Surrogate-model predictions

crystal; case; functional; migration barrier [eV]
zinc blende gallium monophosphide; Sᵢ migration, charge state -2; estimated DFT-r2SCAN; 1.14